Learned estimates of DFT results (not calculations).

Crystal & Space group & Case & Theory & Remark & Result \\
\hline
monoclinic LuOF & P2₁/c, no. 14 & - & ML-HSE06 & - & estimated energy gap 6.41 eV \\
Zr2N & P42/mnm & (221) surface & ML-r²SCAN & - & electron work function 3.13 eV \\
orthorhombic PbHgRb₂ & Cmcm, no. 63 & neutral V(Hg), Hg-rich & ML-r²SCAN & - & ΔEf 0.85 eV \\
V2Ir21B6 & Fm-3m & - & ML-r²SCAN & without LO-TO splitting & highest optical phonon frequency at Γ 521 1/cm \\
a-Se₅₇Ga₃₁Ge₁₂ & - & - & ML-r2SCAN+rVV10 & a learned potential made the glass & modulus of elasticity 35.1 GPa \\
trigonal MnSrGeO₅ & P-3m1, no. 164 & - & ML-r2SCAN+U & - & effective mass of a hole (m*h) 3.4 m_e \\
trigonal SrSiO₃ & P3, no. 143 & (02-21) slab & ML-r²SCAN & - & ionization energy 5.69 eV \\
cubic ordered Hg₀.₇₅Cd₀.₂₅Te & P-43m, no. 215 & Scᵢ & an ML model of the study of a defect (r2SCAN+rVV10, against HSE06's band edges) & further charges may be stable & ΔEf of the defect at midgap under optimal growth conditions for its formation 0.89 eV \\
orthorhombic Au₇Fe₈Zn₇AlSc₁₄ & Pnma, no. 62 & (201) slab & ML-r²SCAN & - & electron work function 3.68 eV \\
rhombohedral Nb₃Ta₃Ti₂₆N₃₂ & R3m, no. 160 & - & ML-r²SCAN & - & formation enthalpy -1.79 eV atom⁻¹ \\
trigonal Hf₂RaAs₃ & P-3m1, no. 164 & (0001) slab & ML-r²SCAN & - & electron work function 2.05 eV \\
a-BeZrO₃–GaN interface & - & - & ML-r2SCAN with hybrid band edges & a learned potential made the glass; this method failed a lab check & conduction-band offset ΔEc (barrier for electrons) 1.77 eV \\
Ir(111)/ZnO(11−20) & - & - & ML-r2SCAN+rVV10 with HSE06 band edges & - & ΦBn 0.43 eV \\
Pb11H14N2O2 & C2/c & - & ML-r2SCAN+rVV10 & - & effective mass of a hole (m*h) 1.04 m_e \\
Y(0001)–ZrS₂ monolayer interface & - & - & ML-r2SCAN+rVV10 & - & unrelaxed work of separation W_sep 3.01 J/m^2 \\
rhombohedral InYTeSe & R3m, no. 160 & paired Te-on-Y and Y-on-Te antisites, charge: 0 & ML-r2SCAN+rVV10 & - & energy required to interchange two atoms on nearby lattice sites 4.87 eV \\
a-La₀.₅₃Hf₀.₄₇OxNy (N/(N+O) = 0.18) & - & - & ML-r2SCAN+rVV10 & a learned potential made the glass & modulus of elasticity 101 GPa \\
monoclinic Zn₂Ca₆Sr & C2/m, no. 12 & - & ML-r²SCAN & - & plasma frequency ωp 3.21 eV \\
orthorhombic Mo₆AgNaSe₆ & Cmme, no. 67 & - & ML-r2SCAN+rVV10 & - & plasma frequency ωp 1.26 eV \\
trigonal Mo₂Ca₆N & P312, no. 149 & - & ML-r²SCAN & - & bulk elastic modulus 30.5 GPa \\
orthorhombic Sn₄SrBa₃O₁₂ & Pmmm, no. 47 & - & ML-r²SCAN & - & static relative permittivity 21.8 \\
Cu2SbIr2 & I4/m & - & ML-r²SCAN & - & elastic shear modulus 53 GPa \\
rhombohedral Ru₂Mn₃Mg₃Hf₄La₂ & R-3m, no. 166 & - & ML-r²SCAN & - & bulk elastic modulus 72 GPa \\
rhombohedral ordered ZnTe₀.₅Se₀.₅ & R3m, no. 160 & Sb(Se) & an ML model of the study of a defect (r2SCAN+rVV10, against HSE06's band edges) & further charges may be stable & ΔEf of the defect at midgap under optimal growth conditions for its formation 0.37 eV \\
trigonal La₂O₃(0001) covered by hexagonal K₃As(10-10) & - & - & ML-r2SCAN+rVV10 with HSE06 band edges & - & valence band offset ΔEv (positive if lower in La₂O₃) 3.18 eV \\
Fe₃VSe₄(110) [P-43m] covered by tetragonal Rb₂HgO₂(001) & - & - & ML-r2SCAN+rVV10 with HSE06 band edges & - & valence band offset ΔEv (positive if lower in Fe₃VSe₄) -0.20 eV \\
cubic GaIrMnTa & F-43m, no. 216 & (100) slab & ML-r²SCAN & - & surface energy σ 3.09 J/m^2 \\
rhombohedral In₄Ni₃ & R-3m, no. 166 & neutral V(Ni), Ni-rich & ML-r²SCAN & - & ΔEf 0.47 eV \\
orthorhombic ordered ZrGe₀.₇₅Sn₀.₂₅ & Pmm2, no. 25 & - & ML-HSE06 & - & estimated energy gap 0.00 eV \\
α-Rb₂C₂O₄ & - & (11-1) slab & an ML model of the study of adsorption in HSE06 (starting from r2SCAN's structures) & - & HSE06 adsorption energy of OH 1.74 eV \\
Fd-3m ZnAl2O4(110) on P63/mmc GaS(0001) & - & - & ML-r2SCAN+rVV10 with HSE06 band edges & - & valence band offset ΔEv (positive if lower in GaS) -2.06 eV \\
SrHfO₃–BaHf₀.₇₅Ti₀.₂₅O₃ heterointerface on a (001) LSAT substrate & - & - & an ML model of a dielectric-dependent hybrid + spin-orbit coupling & this method failed a lab check & conduction band offset ΔEc (positive if lower in SrHfO₃) -1.66 eV \\